Properties predicted by machine learning for possibly hypothetical materials (not calculations).

* Ga4Ir2Sc3 [C2/m]: ML-DFT (r2SCAN) ν 0.299
* LuAgF4 [P-42c]: ML-r2SCAN+rVV10 in-plane electron effective mass m*ab 0.58 m0